Surrogate-model predictions

rutile SnO2, complex of an As_O substitution and a Cl_i interstitial by ML-HSE06 (remark: shallow levels aren't counted) => position of the +1/0 level above the VBM 1.88 eV
HfO2 (space group P21/c), interstitial P diffusion, monoclinic, charge +3 by ML-predicted r2SCAN => migration barrier 2.51 eV
HfSiO4 (space group I41/amd), complex of Na in place of one Hf atom and P at a Si site by surrogate HSE06 => energy gain upon Na_Hf(-3) + P_Si(-1) → Na_Hf–P_Si(-4) -0.33 eV
c-BN, Mo_B-Ni_i complex by ML-predicted HSE06 (remark: shallow levels aren't counted) => charge transition level (+3/+2) below the conduction band minimum 4.62 eV
CdTe (space group F-43m), interstitial Si atom in the +2 charge state, zinc-blende by ML-predicted r2SCAN => migration barrier 0.75 eV
CaF2, Se_int(+1), fluorite-type by ML-estimated r2SCAN => migration barrier 1.35 eV
LiTaO3 (space group R3c), interstitial Br diffusion, rhombohedral, charge -1 by estimated r2SCAN => migration barrier 1.06 eV
CuAu-I ordered InGaAs2, N on the As sublattice directly beside the Sn-on-Ga substitution, an ordered alloy by ML-estimated HSE06 => neutral complex dissociation energy 0.14 eV
Hf0.5Zr0.5O2 in hafnia's polar orthorhombic form, with Hf and Zr in alternate (001) planes, substitutional Zn on the Zr site directly beside Sr substituting for Zr by ML-predicted HSE06 (remark: shallow levels aren't counted) => energy of the 0/-1 transition below the conduction band bottom 4.43 eV
cubic InP (space group F-43m), one Ga atom in place of a host P atom and Hf substituting for In side by side by estimated HSE06 => energy released by the reaction Ga_P(-2) + Hf_In(+1) → Ga_P–Hf_In(-1) 0.83 eV
β-Ga2O3, complex of F at an O site and a Cr atom at an interstitial site by ML-HSE06 => binding energy (positive if they attract) (F_O(+1) + Cr_i(+3) → F_O–Cr_i(+4)) -1.11 eV
diamond cubic Si (space group Fd-3m), Pd on Si's site next to Zr on Si's site by surrogate HSE06 (remark: shallow levels aren't counted) => transition level for +1/0 relative to the VBM 0.34 eV
zinc-blende GaSb, La atom occupying a Ga site paired with substitutional Re on the Ga sublattice by estimated HSE06 => binding energy of the complex formed via La_Ga(0) + Re_Ga(+1) → La_Ga–Re_Ga(+1) 0.14 eV
w-AlN, interstitial Ni atom next to the Cl interstitial by ML-predicted HSE06 => binding energy (Fermi level at the valence band's top) -0.87 eV
wurtzite GaN, F_N-Na_i pair by ML-HSE06 => binding energy when E_F lies at the valence band's top -1 eV
quartz-type GeO2, one Sc atom in place of a host Ge atom as a nearest neighbour of substitutional Nb on the Ge site by ML-predicted HSE06 => neutral binding energy 4.05 eV
C (space group Fd-3m), Ge in place of one C atom next to a Li atom at an interstitial site by ML-predicted HSE06 (remark: shallow levels aren't counted) => +1/0 level, VBM-referenced 4.19 eV
litharge-type SnO, Ge atom at an interstitial site with charge 0 by ML-predicted HSE06 => activation energy for migration 0.78 eV
crystalline InGaZnO4, with Ga and Zn ordered in rows, Li on Zn's site next to interstitial K by ML-HSE06 => binding energy of the pair in charge state 0 0.68 eV
β-Si3N4, I on N's site next to P on Si's site by surrogate HSE06 => pair binding energy at total charge -1 2.8 eV
3C-SiC, O substituting for C immediately neighbouring the Be_i defect by ML-HSE06 (remark: shallow levels aren't counted) => transition level above valence band (+2/0) 2.06 eV
α-quartz SiO2, complex of F replacing an O atom and a Re_Si substitution by ML-HSE06 => energy released by the reaction F_O(+1) + Re_Si(0) → F_O–Re_Si(+1) 1.08 eV
Ge (space group Fd-3m), interstitial Re diffusion, diamond-cubic, charge -1 by ML-estimated r2SCAN => migration barrier 0.99 eV
rutile TiO2, Sb_Ti-C_i complex by ML-predicted HSE06 => energy released by the reaction Sb_Ti(+1) + C_i(+1) → Sb_Ti–C_i(+2) 0.01 eV
ZnTe (space group F-43m), interstitial Cr atoms in charge state +2, zinc-blende by ML-predicted r2SCAN => migration barrier 0.74 eV
α-Al2O3, Fe_Al substitution beside Ca replacing an Al atom by ML-predicted HSE06 => energy lowering upon pairing, Ca_Al(-1) + Fe_Al(+1) → Ca_Al–Fe_Al(0) 0.89 eV
tetragonal SrTiO3, nearest-neighbor pair of W at a Ti site and a Ge_Sr substitution by ML-estimated HSE06 (remark: shallow levels aren't counted) => -1/-2 ionization level above the VBM 3.3 eV
zinc-blende BAs, single C atom replacing As adjacent to an interstitial Fe atom by ML-estimated HSE06 (remark: shallow levels aren't counted) => transition level for 0/-1 relative to the VBM 1.63 eV
bixbyite In2O3, Mo on In's site next to Mo on In's site by ML-predicted HSE06 (remark: shallow levels aren't counted) => transition level above valence band (+4/+3) 1.59 eV
TiSi2, Re_Si–V_Si pair, C54 by ML-predicted r2SCAN => diffusion barrier 2.06 eV
LaAlO3 (space group R-3c), Au on interstitial sites carrying total charge +1, rhombohedral by ML-r2SCAN => migration barrier 1.12 eV
cuprite (Cu2O), Ag on Cu's site next to Na on Cu's site by ML-predicted HSE06 => Fermi-level-dependent binding energy at the conduction band's bottom 0.06 eV